In place of calculations or measurements, all entries below give a machine-learned model's estimate of what the named method would yield. Some random noise has been added.

The relaxed film-substrate work of separation obtained with ML-estimated DFT-r2SCAN for Cu(111)/Ti2N(111) with 3.1 Cl atoms per square nanometre between film and substrate (remark: not checked against measurements) is 0.40 J/m2.
For the relaxed separation work for the interface between Cu(111) and TiSi-terminated Ti5Si3(10-11) containing a sheet density of 4.1e14 H atoms per cm² (remark: this method has passed no lab check, and failed one on pairs that react), the ML-estimated r2SCAN+rVV10 value is 2.71 J/m2.
In the case of the Sn(100)/rock salt-structured TaN(001) interface with a sheet density of 8.3e14 S atoms per cm² (remark: this method has passed no lab check, and failed one on pairs that react), the interfacial work of separation (both surfaces relaxed, impurity retained by the one that binds it more strongly) from ML-estimated r2SCAN+rVV10 is 0.8 J/m2.
For Pt on the Te sublattice and a single Mo vacancy on neighbouring sites in monolayer MoTe2, the ML-estimated DFT-HSE06 pair binding strength (energy by which the neutral pair lies below its separate neutral constituents) is about 1.91 eV.
Turning to Ru(0001) bonded to B-terminated ScB2(11-21) with F at 8.0 atoms per nm² in between (remark: not checked against measurements), the ML-estimated DFT-r2SCAN film-substrate work of separation (including relaxation, with the impurity remaining on the surface where it is more stable) amounts to 0.1 J/m2.
Q: What is the ML-estimated DFT-HSE06 association energy (energy cost of separating the pair) for neutral defects for a vacancy–cobalt defect pair ($\mathrm{V_{O}}$–$\mathrm{Co_{Ge}}$) in α-quartz germania? A: 2.9 eV.
Q: What is the ML-estimated DFT-r2SCAN dopant segregation energy (best interface site relative to the semiconductor interior, negative if the interface is preferred) for substitutional In on the Ge site at the interface of Ge(111) with an overlayer of YC2 (remark: an idealized interface)? A: -0.9 eV.
At the ML-estimated DFT-r2SCAN level, the segregation energy (best interface site versus semiconductor bulk, negative values favour pile-up) for the Sn-on-Si substitution at the interface of SiGe(100) with an overlayer of Gd3Si5 (remark: an idealized interface) is -0.13 eV.
The ML-estimated DFT-r2SCAN prediction for the segregation energy per dopant atom of Be on a host lattice site at the interface that Si(100) forms with ZrRh3 (remark: an idealized interface) is -1.8 eV.
Note on Al substituting for Si at the buried interface of CuTe (relaxed from COD 1526237)-covered Si(100) (remark: an idealized interface): interface segregation energy (lowest-energy interface site minus semiconductor bulk site) with ML-estimated DFT-r2SCAN is -1.47 eV.
